A fitted model's guesses for known or invented materials (not simulated directly)

Crystal	Symmetry	System	Theory	WF [eV]
SrIr$_{2}$P$_{2}$	#15	(3 1 -3) facet	ML-r²SCAN	3.85